Machine-learning estimates, not calculations

We ran ML-estimated r²SCAN+rVV10 on P6/mmm SrAg5(0001) on F-43m BeTe(110) (remark: this method failed a lab check: work of separation) and found that its work of separation is 0.9 J/m².
We ran ML-estimated r²SCAN+rVV10 on a hexagonal NbSi2(10-10)/CsCl-type LiTl(100) stack and found that its work of separation is 1.9 J/m².